Machine-learning estimates for real and hypothetical materials (not calculations)

When Y3Au4Mg7 (C2/m) is calculated with ML-r2SCAN, the sunlight absorbed by an opaque piece is 30.1 %.
When MgTa6Sn3MoIr (I4/mmm) is calculated with ML-r2SCAN, the sunlight absorbed by an opaque piece is 43.6 %.
When Bi3NiRb2 (R3m) is calculated with ML-r2SCAN, the sunlight absorbed by an opaque piece is 54.3 %.
We ran ML-r2SCAN on Mg4Te2Ga3 (C2/m) and found that its sunlight absorbed by an opaque piece is 42.1 %.
We ran ML-r2SCAN on CaScRh2 (Fm-3m) and found that its sunlight absorbed by an opaque piece is 38.1 %.
We ran ML-r2SCAN on Pd7Al (Fm-3m) and found that its sunlight absorbed by an opaque piece is 27.6 %.
We ran ML-r2SCAN on Pd8SbTe2 (C2/m) and found that its sunlight absorbed by an opaque piece is 40.7 %.
We ran ML-r2SCAN on CaY8MgAl7 (I4/mmm) and found that its sunlight absorbed by an opaque piece is 42.3 %.
When Ni5Pt (P-62m) is calculated with ML-r2SCAN, the sunlight absorbed by an opaque piece is 27.8 %.
When Ba3Hf3Zr36Al17Ni3 (Immm) is calculated with ML-r2SCAN, the sunlight absorbed by an opaque piece is 41.5 %.
When Ba2Cu15Co2 (R-3m) is calculated with ML-r2SCAN, the sunlight absorbed by an opaque piece is 32.7 %.
When CaPd2As (Cmcm) is calculated with ML-r2SCAN, the sunlight absorbed by an opaque piece is 48.0 %.
We ran ML-r2SCAN on La2Ni3IrGe4 (P4mm) and found that its sunlight absorbed by an opaque piece is 43.4 %.
We ran ML-r2SCAN on Sr3Ag3Zn8 (Immm) and found that its sunlight absorbed by an opaque piece is 28.2 %.
When Sn2GeY (Pmn21) is calculated with ML-r2SCAN, the sunlight absorbed by an opaque piece is 32.2 %.
When MgCoNi3Pd10 (Imma) is calculated with ML-r2SCAN, the sunlight absorbed by an opaque piece is 30.0 %.
When LaHfIr2Se (I-4m2) is calculated with ML-r2SCAN, the sunlight absorbed by an opaque piece is 53.5 %.
We ran ML-r2SCAN on CaRhAs (P6_3/mmc) and found that its sunlight absorbed by an opaque piece is 42.1 %.
When Mn10In4Ga4NiPd (I4/mmm) is calculated with ML-r2SCAN, the sunlight absorbed by an opaque piece is 42.4 %.
When Hf2TiTaSe4 (P2/m) is calculated with ML-r2SCAN, the sunlight absorbed by an opaque piece is 46.1 %.
When Cr4GaThN2 (P-6m2) is calculated with ML-r2SCAN, the sunlight absorbed by an opaque piece is 47.1 %.
When Ca3N (P6_322) is calculated with ML-r2SCAN, the sunlight absorbed by an opaque piece is 52.6 %.
When BiPd2Al3 (P-3m1) is calculated with ML-r2SCAN, the sunlight absorbed by an opaque piece is 33.8 %.
When Ti2Ni2Rh2GaAl (P-4m2) is calculated with ML-r2SCAN, the sunlight absorbed by an opaque piece is 45.9 %.